These calculated values have been blurred a little, so none is exact.

Next is tetragonal barium calcium tungstate (001) on tetragonal Ba2ZnN2(001), where approximate r²SCAN+rVV10 with HSE06 band edges puts the conduction band discontinuity ΔE_c (positive if higher in Ba2CaWO6) at 1.09 eV.
Here the transition level ε(0/2-) measured from the VBM for Si on Hf's site next to interstitial O in HfZrO4 (Pc, an ordered alloy) is given by approximate PBE0 as about 2.58 eV.
The approximate r2SCAN functional places the maximum saddle-point energy of jumps in which the solute moves for diffusion of indium-site zinc via indium vacancies in bixbyite In2O3 (Ia-3, No. 206, q = -4) (remark: The guest and the vacancy have formal charges of one sign, so they may repel, and be kept together only by the definition) at 1.5 eV.
With the approximate r2SCAN functional, the [0 0 1] migration barrier for phosphorus diffusing interstitially in zircon-type ZrSiO4 (I41/amd, No. 141, q = +5) (remark: r2SCAN's barrier changed by -0.30 eV from the smaller supercell to the larger, so it may not be converged in the cell's size; In r2SCAN a form with the displaced host atom further from the guest, or the host further rearranged, lies up to 0.6 eV below the lowest compact form) works out to about 1.31 eV.
The approximate r2SCAN functional places the dopant energy at the interface relative to that in bulk GaSb for the Se-on-Sb substitutional defect at the interface of InAs on (001)-oriented GaSb (at a coverage of 1.33 × 10¹⁴ atoms cm⁻²) at about -0.24 eV.
We report the approximate HSE06 ΔE_m for 3D migration for Mg migration by the vacancy mechanism in CaF2 (Fm-3m, fluorite-type, on Ca's site, paired with a vacancy of Ca, charge -2) as about 1.21 eV.
The value we adopt for the approximate HSE06 E_seg (from bulk Si) of the Cu interstitial at the interface between the Si layer and the underlying Si0.75Ge0.25(001) (at a coverage of 1.66 × 10¹⁴ atoms cm⁻²) (remark: the alloy is an ordered stand-in) is 0.09 eV.
As for a bilayer with cadmium iodide on top of copper tungsten sulfide, the conduction band discontinuity ΔE_c (positive if higher in CdI2) with approximate r²SCAN+rVV10 with HSE06 band edges comes out at about 0.0 eV.
The predicted three-dimensional diffusion barrier (upper limit) for diffusion of zinc-site nickel via zinc vacancies in wurtzite ZnO (P63mc, No. 186, q = -2, unpaired electrons: 2), using approximate r2SCAN, is about 0.62 eV.
The entry for the Sb_Ge substitutional defect with 1 Ti, 3 Ge and 1 Si nearest neighbors at site 4 in plane 2 of Si0.5Ge0.5/a-Ti0.33(Si,Ge)0.67 interface sample 4 records the approximate HSE06 with spin–orbit coupling electron Schottky barrier shift Δφ_Bn as -0.35 eV.
Within the approximate HSE06 approximation, the metastable transition level ε(2-/3-) measured from the VBM for the (N_{O}–W_{Hf}) defect complex in ZrHfO4 (Pc, No. 7, compositionally ordered alloy) (remark: a level of N_O–W_Hf may be missing) takes the value 4.5 eV.
Within approximate r2SCAN, the [0 1 0] migration barrier for helium diffusing interstitially in orthorhombic YF3 (Pnma, No. 62, q = 0) comes to about 0.59 eV.
For the (H_{i}–H_{i}) defect complex in C (Fd-3m, No. 227), the approximate r2SCAN complex binding energy (positive = bound) for H_{i}^{0} + H_{i}^{0} → (H_{i}–H_{i})^{0} is about 2.38 eV.
For the (Al_{La}–Sr_{La}) defect complex in hexagonal La2O3 (remark: the host may rearrange around Al_La–Sr_La(+1); the host may rearrange around Sr_La(+1)), the complex binding energy (positive = bound) for Fermi level at the host's own trapped hole's level expected from approximate HSE06 is about 0.3 eV.
The approximate HSE06 prediction for the complex binding energy (positive = bound) for neutral pair from neutral constituents of Mg on Zn's site next to a vacancy of Ga in InGaZnO4 (P2/m, an ordered alloy) (remark: the host may rearrange around Mg_Zn–v_Ga(0); the host may rearrange around v_Ga(0); v_Ga can rearrange into a lower defect) is about 0.1 eV.
Approximate PBE0 predicts the complex binding energy (positive = bound) for Be_{Ga}^{1+} + Be_{Ga}^{1+} → (Be_{Ga}–Be_{Ga})^{2+} for the (Be_{Ga}–Be_{Ga}) defect complex in monoclinic Ga2O3 (remark: the host may rearrange around Be_Ga–Be_Ga(+2)) to be 0.68 eV.
The valence band discontinuity ΔE_v (positive if higher in Si0.5Ge0.5) obtained with approximate HSE06 for the interface of Si0.5Ge0.5 grown on (110) silicon (remark: the alloy is an ordered stand-in) is about 0.4 eV.
Turning to amorphous Ga2Mg2O5 on GaN (remark: a learned potential made the glass; this method failed a lab check: barrier for electrons), the approximate r²SCAN with hybrid band edges conduction-edge offset (Ga2Mg2O5 relative to GaN) amounts to about 0.19 eV.
